Rough figures, taken from calculations and perturbed at random

When an oxygen interstitial beside substitutional tungsten on the indium sublattice in InGaZnO4 (P2/m) (an ordered alloy) is calculated with approximate HSE06, the distance of the +3/+1 level below the conduction band is 1.69 eV.

When an empty In lattice site paired with an empty As lattice site at nearest-neighbour distance in CuAu-type InGaAs2 (an ordered alloy) is calculated with approximate HSE06, the distance of the +1/0 level below the conduction band is 0.31 eV.

When Lu substituting for Hf and S substituting for O on neighbouring sites in monoclinic HfO2 (P21/c) is calculated with approximate HSE06 (remark: a level of Lu_Hf–S_O may be missing), the +1/-1 thermodynamic level below the CBM is 3.42 eV.